Estimates, from a fitted model

For each compound: ML-estimated bandgap [eV]; ML-estimated formation enthalpy [eV/atom]; ML-estimated atomic volume [Å³ per atom]; ML-estimated thermal conductivity [W/(m K)]; ML-estimated modulus of rigidity [GPa]
Mg$_5$Ba$_{18}$Te$_7$Se$_{16}$ is 2.8 -2.0 33.9 1.17 21.4
Ba$_2$As$_{0.8}$Bi$_{1.2}$Se$_5$ is 1.1 -1.2 30.4 0.466 20.1
K$_3$Ta$_{1.96}$Nb$_{0.04}$O$_{11}$ is 3.9 -1.9 15.56 1.48 16.1
Ni$_{0.5}$Cu$_{1.5}$TiO$_4$ is 2.1 -1.9 10.50 2.78 58
NiVBi$_2$O$_6$ is 1.9 -1.7 12.74 1.54 45.3
La$_3$AsSe$_5$Br$_2$ is 2.0 -1.8 28.0 0.70 20.8
AsSBr is 2.4 -0.34 26.1 1.39 9.3
InAg$_3$Se$_3$ is 1.0 -0.32 23.8 0.300 12.5